Rough figures, taken from calculations and perturbed at random

HfZrO4 (Pc), Sr occupying one Hf site and the Sr-on-Hf substitution side by side, an ordered alloy
functional: approximate HSE06
remark: Sr_Hf–Sr_Hf(-4) can rearrange into a lower defect
binding energy at E_F = mid-gap: -0.78 eV

bixbyite Sc2O3, Zr_Sc-H_i complex
functional: approximate HSE06
binding energy of the neutral pair: 3.43 eV

m-HfO2, S_O-Cu_i complex
functional: approximate HSE06
remark: S_O–Cu_i(+7) may not be converged; S_O–Cu_i(+6) may not be converged; the host may rearrange around S_O–Cu_i(+7); a level of S_O–Cu_i may be missing
+7/+6 thermodynamic level (from VBM): 0.95 eV

diamond cubic Si, As on Si's site next to Ge on Si's site
functional: approximate HSE06
binding energy at E_F = the conduction band's bottom: 0.12 eV

4H-SiC (P63mc), Cl in place of one C atom paired with Sc substituting for Si
functional: approximate HSE06
defect-pair binding energy for Cl_C(+2) + Sc_Si(-1) → Cl_C–Sc_Si(+1): 1.89 eV

wurtzite GaN (P63mc), Si on Ga's site next to interstitial F
functional: approximate HSE06
remark: Si_Ga–F_i(+2) can rearrange into a lower defect; F_i can rearrange into a lower defect
binding energy of the +2 complex: -0.2 eV

quartz (SiO2) (P3221), one N atom in place of a host O atom adjacent to the V_O defect
functional: approximate HSE06
remark: N_O–v_O(+2) has rearranged away from the named sites; N_O–v_O(+1) has rearranged away from the named sites
ε(+2/+1) − E_V: 0.34 eV

A-type La2O3, nearest-neighbour configuration of the N-on-O substitution and Ge substituting for La
functional: approximate HSE06
remark: Ge_La–N_O(+5) may not be converged
+5/+3 thermodynamic level (from VBM): 1.68 eV

h-BN (P63/mmc), O_N-V_N complex
functional: approximate HSE06
remark: O_N–v_N can rearrange into a lower defect
binding energy of the complex formed via O_N(+1) + v_N(+1) → O_N–v_N(+2): -1.31 eV

Ga2O3 (C2/m), mobile interstitial Mn in the +3 charge state, β-phase, unpaired electrons: 4
functional: approximate HSE06
long-range migration barrier (along [0 1 0]): 0.4 eV

bixbyite In2O3, F_O-Ge_In complex
functional: approximate HSE06
pair binding energy for a Fermi level at the host's own trapped hole's level: 0.03 eV

rhombohedral YOF, interstitial Sb atoms carrying total charge -1
functional: approximate r2SCAN
remark: In r2SCAN the search met a form with two or more host atoms on other elements' sites, 1.8 eV under the path's top
migration barrier (within the (0 0 1) plane): 2.16 eV